These calculated values have been blurred a little, so none is exact

Formula; Space group; Case; Method; Remark; Result
alpha-quartz SiO2; P3221; single H interstitial directly beside the Si vacancy; approximate HSE06; v_Si–H_i(-3) may not be converged; ε(-2/-3) above the valence band maximum 4.26 eV
AlAs; F-43m; -4 state of the Mg_Al–V_Al complex, zinc-blende; approximate HSE06; "The guest and the vacancy have formal charges of one sign, so they may repel, and be kept together only by the definition; In r2SCAN a form with the empty site further from the guest, or the host further rearranged, lies up to 0.3 eV below the lowest compact form; The r2SCAN search in 216 sites also met a path whose top is at only about 1.5 eV"; migration enthalpy (in all three dimensions) 1.75 eV
wurtzite GaN; P63mc; one Cd atom in place of a host Ga atom as a nearest neighbour of the C_N substitutional defect; approximate HSE06; -; ε(-1/-2) referenced to the valence band edge 2.49 eV
HfZrO4; Pc; La occupying one Zr site next to one Y atom in place of a host Hf atom, an ordered alloy; approximate HSE06; -; fixed-charge binding energy (q = 0) 0.37 eV
InGaZnO4; P2/m; nearest-neighbor pair of a Ga vacancy and Al at a Zn site, an ordered alloy; approximate HSE06; "the host may rearrange around Al_Zn–v_Ga(+1); Al_Zn–v_Ga(-2) can rearrange into a lower defect; Al_Zn–v_Ga can rearrange into a lower defect"; energy of the +1/-2 transition above the valence band top 1.2 eV
4H-SiC; -; magnesium substituting for silicon paired with a vacancy on the carbon site; approximate HSE06; -; 0/-1 level below the conduction band minimum 0.31 eV
wurtzite BeO; -; interstitial N atom in charge state -3; approximate r2SCAN; -; kinetic barrier to long-range diffusion (in all three dimensions) 2.59 eV
rutile GeO2; P42/mnm; vacancy of O next to a vacancy of O; approximate HSE06; v_O–v_O(+4) may not be converged; fixed-charge binding energy for v_O(+2) + v_O(+2) → v_O–v_O(+4) -0.54 eV
diamond cubic Si; Fd-3m; nearest-neighbor pair of a Te atom occupying a Si site and Pt on the Si site; approximate HSE06; -; neutral binding energy 1.38 eV
GaSb; F-43m; Ga-site Be with an adjacent Ga vacancy in charge state -4, zinc-blende; approximate r2SCAN; The guest and the vacancy have formal charges of one sign, so they may repel, and be kept together only by the definition; migration barrier (in all three dimensions) 1.79 eV
germanium; -; nearest-neighbor pair of P in place of one Ge atom and As replacing a Ge atom; approximate HSE06; -; binding energy (positive if they attract) (As_Ge(+1) + P_Ge(+1) → As_Ge–P_Ge(+2)) -1.17 eV
baddeleyite (ZrO2); -; N on O's site next to Ti on Zr's site; approximate HSE06; N_O–Ti_Zr(+5) may not be converged; +5/+4 thermodynamic level (from VBM) 1 eV
hexagonal La2O3; -; substitutional Ge on the La site immediately neighbouring a vacancy on the La sublattice; approximate HSE06; "the host may rearrange around Ge_La–v_La(-4); Ge_La–v_La(-4) may not be converged; Ge_La–v_La can rearrange into a lower defect"; ε(-2/-4) above the valence band maximum 3.4 eV
monoclinic HfO2; -; 1NN complex of La substituting for Hf with Si substituting for Hf; approximate HSE06; -; complex binding energy, La_Hf(-1) + Si_Hf(0) → La_Hf–Si_Hf(-1) 0.66 eV
rhombohedral LaAlO3; R-3c; single F atom replacing O adjacent to N at a site normally held by O; approximate HSE06; "the host may rearrange around F_O–N_O(+3); the host may rearrange around F_O–N_O(+2)"; (+3/+2) level measured from the valence band maximum 1.32 eV
MgO; Fm-3m; titanium atom occupying a magnesium site beside gallium substituting for magnesium; approximate HSE06; -; +3/+2 ionization level above the VBM 2.83 eV
wurtzite AlN; P63mc; single Zn atom replacing Al and C substituting for N side by side; approximate HSE06; C_N–Zn_Al(+3) has rearranged away from the named sites; binding energy (positive if they attract) (C_N(+3) + Zn_Al(0) → C_N–Zn_Al(+3)) 3.56 eV
ZnSe; -; Be_Zn-V_Zn pair in charge state -2, zinc-blende; approximate HSE06; -; hopping barrier for long-range diffusion (in all three dimensions) 2.03 eV
bixbyite In2O3; Ia-3; nearest-neighbor pair of a F interstitial and interstitial F; approximate HSE06; "F_i–F_i can rearrange into a lower defect; F_i can rearrange into a lower defect"; energy lowering upon pairing, F_i(-1) + F_i(-1) → F_i–F_i(-2) -0.09 eV
Ta; Im-3m; interstitially diffusing H, bcc; approximate r2SCAN; -; long-range migration barrier (in all three dimensions) 0.11 eV
bixbyite Sc2O3; -; Mg_Sc substitution next to a N atom occupying an O site; approximate HSE06; -; transition level above valence band (+1/0) 2.16 eV
sapphire (Al2O3); -; extra Cu atom between lattice sites in the first coordination shell of one N atom in place of a host O atom; approximate HSE06; -; energy gain upon N_O(-1) + Cu_i(+1) → N_O–Cu_i(0) 0.83 eV
HfSiO4; I41/amd; B_Si-Ti_Hf pair; approximate HSE06; "the host may rearrange around B_Si–Ti_Hf(+1); the host may rearrange around B_Si–Ti_Hf(+2)"; (+2/+1) level measured from the valence band maximum 0.34 eV
BAs; F-43m; Sn interstitial carrying total charge +2, zinc-blende; approximate r2SCAN; "r2SCAN's barrier changed by +1.13 eV from the smaller supercell to the larger, so it may not be converged in the cell's size; In r2SCAN the search met a form with two or more host atoms on other elements' sites, 2.9 eV under the path's top"; migration enthalpy (in all three dimensions) 2.62 eV
SiGe, ordered as zinc blende (the real alloy is random); -; B on Ge's site next to Sb on Si's site; approximate HSE06; -; complex binding energy with E_F at the valence band's top 0.63 eV
ZnS; F-43m; Ag in interstitial configuration in charge state +1, zinc-blende; approximate r2SCAN; -; energy barrier for diffusion (excluding formation) (in all three dimensions) 0.34 eV
cubic BN; -; Mg_B-V_B complex; approximate HSE06; Mg_B–v_B can rearrange into a lower defect; location of ε(-1/-2) above the valence band edge 2.49 eV
cuprite Cu2O; -; nearest-neighbor pair of a sodium atom occupying a copper site and magnesium substituting for copper; approximate HSE06; the host may rearrange around Mg_Cu–Na_Cu(-1); thermodynamic charge transition level (+1/-1) from the valence band 2.09 eV
C-type Y2O3; -; Hf substituting for Y and the Al_Y substitutional defect on neighbouring sites; approximate HSE06; -; binding energy (positive if they attract) (Al_Y(0) + Hf_Y(+1) → Al_Y–Hf_Y(+1)) 0.31 eV
β-Ga2O3; -; Be_Ga-Sn_Ga complex; approximate HSE06; -; defect-pair binding energy for Be_Ga(0) + Sn_Ga(+1) → Be_Ga–Sn_Ga(+1) 0.15 eV
zinc-blende InP; -; Si on the In site paired with a missing P atom; approximate HSE06; -; binding energy of the complex formed via Si_In(+1) + v_P(-1) → Si_In–v_P(0) 0.13 eV
zincite (ZnO); -; complex of F substituting for O and a missing O atom; approximate HSE06; -; E(+3/+1) − E_VBM 0.76 eV